Estimated by a model fitted to DFT

4H-carborundum, O–Sn complex (O(i)–Sn(C)) / surrogate HSE06 (remark: shallow levels aren't counted) / transition level ε(+/0) measured from the VBM: 1.07 eV
polar orthorhombic hafnium dioxide (space group Pca2_1, #29), Li–Y complex (Li(i)–Y(Hf)) / surrogate HSE06 (remark: shallow levels aren't counted) / transition level ε(+/0) measured from the VBM: 0.46 eV